Predictions of a model fitted to DFT for known or invented materials (not first-principles results).

Compound & Symmetry & Theory & Static dielectric constant κ \\
\hline
InBr2F & Ima2, No. 46 & ML-r²SCAN and r²SCAN+rVV10 & 7 \\